Estimates, from a fitted model

# ML-estimated lattice constant a [Å]; ML-estimated volume per atom [Å³]; ML-estimated characteristic Debye temperature [K]; ML-estimated modulus of compression [GPa]
Dy4MgIr (F-43m): 14.03 26 194 68
GaPd2Bi2 (I4/mmm): 4.778 21 155 71
EuPt4C4 (P42/n): 7.73 14.7 240 152
LaTaAl2Ru2 (P4/mmm): 5.404 18.5 306 121
Li0.01AlSe2Ag0.99 (I-42d, no. 122): 5.969 24 212 57
RbCu4Se3 (P4/mmm, no. 123): 4.062 20 193 41.8
MoRu3 (P6_3/mmc, no. 194): 4.713 14.0 480 291
CeNi2H7 (P4_12_12, no. 92): 4.565 7.9 453 82